interface of Hg0.375Cd0.625S with MgS0.5Te0.5 on InP(110) | ML-HSE06 with spin–orbit coupling (remark: this method failed a lab check) | electron barrier from the first layer into the second: 1.72 eV
monolayer WSSe (Se side down)/Rh(111) interface | ML-r2SCAN+rVV10 with HSE06 band edges (remark: this method failed a lab check) | electron barrier: 1.14 eV
SnBaO3 (P-1, #2), native O interstitial | ML-r2SCAN with HSE06 band edges (remark: further charges may be stable) | transition level above valence band (0/-1): 2.33 eV
TaAgSe3F6 (C2/m, #12) | ML-r2SCAN+rVV10 (remark: without LO-TO splitting) | top optical phonon: 660 cm⁻¹
amorphous antimony-sulfur (56 at.% Sb and 44 at.% S) | ML-r2SCAN+rVV10 (remark: a learned potential made the glass) | formation energy: -0.09 eV/atom
TaO2(100) [P42/mnm]/PbBrF(001) [P4/nmm] interface | ML-r2SCAN+rVV10 with HSE06 band edges (remark: this method failed a lab check) | electron barrier: 0.11 eV
amorphous Si58Mg32C10 oxide | ML-r2SCAN+rVV10 (remark: a learned potential made the glass) | density: 2.56 g/cm³
Ru(10-11) [P63/mmc]/C(111) [Fd-3m] interface, coincidence cell 4 | ML-r2SCAN+rVV10 with HSE06 band edges (remark: this method failed a lab check) | electron barrier: 4.41 eV
La2InSb3O12 (P21), (001) surface | ML-DFT-r2SCAN | ionization potential: 6.14 eV
AgSr2O3 (Immm, #71) | ML-DFT-PBEsol | energy of formation: -1.97 eV per atom
monolayer α-In2Se3 (tetrahedral In down) on TiC(100) | ML-r2SCAN+rVV10 | unrelaxed work of separation: 0.34 J/m²
interface of β-Al1.25In0.25Ga0.5O3 with β-Al1.25Ga0.75O3 on β-Al1.25In0.25Ga0.5O3(−201) | an ML model of a dielectric-dependent hybrid with spin–orbit coupling (remark: this method failed a lab check) | hole barrier from the first layer into the second: 0.22 eV
double-layer AgCN2H3 | ML-r2SCAN+rVV10 (remark: this method failed a lab check) | work of separation: 0.357 J/m²
amorphous Ta19.8Zr5.6Al5.6O69 | ML-r2SCAN+rVV10 (remark: a learned potential made the glass) | formation energy: -3.16 eV/atom
BaTa on SiO2 | ML-DFT-r2SCAN (remark: a learned potential made the glass; this method failed a lab check) | effective work function: 2.79 eV
Ag3Au2PtNa3 (R-3m, #166), (0001) surface plane | ML-DFT-r2SCAN | work function: 2.96 eV
Ga2CaSiO6 (P-1, #2) | ML-DFT-r2SCAN | energy of formation: -2.66 eV per atom
BeS (P63mc, #186) | ML-DFT-r2SCAN | bulk modulus: 97 GPa
amorphous lanthanum-selenium (16 at.% La and 84 at.% Se) | ML-r2SCAN+rVV10 (remark: a learned potential made the glass) | formation energy: -0.47 eV/atom
Bi2SnPt2 (P21/m, #11), (101) surface plane | ML-DFT-r2SCAN | surface energy: 0.58 J/m²
largely disordered PbRh on Al2O3, with 7 O/nm² at the interface | ML-DFT-r2SCAN (remark: a learned potential made the glass; this method failed a lab check) | effective work function: 5.47 eV
NaF(100) [Fm-3m] on a CuAlSe2(101) [I-42d] substrate | ML-r2SCAN+rVV10 (remark: this method failed a lab check) | work of separation: 0.35 J/m²
WRuBiCu3O11 (Pc, #7) | ML-DFT-HSE06 | predicted band gap: 1.11 eV
Ta2NbW3 (Cmmm) | ML-DFT-r2SCAN | bulk modulus: 255 GPa
Ni9Zr2Sb (P4/mmm, #123) | ML-DFT-HSE06 | predicted band gap: 0.00 eV
amorphous arsenic-antimony-sulfur (21 at.% As, 6 at.% Sb and 73 at.% S) | ML-r2SCAN+D3 (remark: a learned potential made the glass) | formation energy: -0.01 eV/atom
Al2Rh4YSc (P4/mmm, #123) | ML-DFT-r2SCAN | shear modulus: 74 GPa
Y3ErO6 (C2, #5), N substituting for O | ML-r2SCAN with HSE06 band edges (remark: further charges may be stable; 4f levels left out) | transition level above valence band (0/-1): 2.42 eV
NaLiCa3Ta2O9 (R32) | ML-DFT-r2SCAN | electronic permittivity by r2SCAN: 3.56
C4H4Li2O6 (C2, #5), (110) surface plane, from the bulk band edges | ML-DFT-HSE06 | ionization potential: 7.70 eV
Si(111) contacted by Pt3Te4 | ML-r2SCAN with HSE06 band edges (remark: this method failed a lab check) | electron barrier: 0.69 eV
amorphous germanium-arsenic-tellurium-selenium (54 at.% Ge, 8 at.% As, 26 at.% Te and 12 at.% Se) | ML-r2SCAN with HSE06's shift (remark: a learned potential made the glass; this method failed a lab check) | predicted Tauc gap: 0.40 eV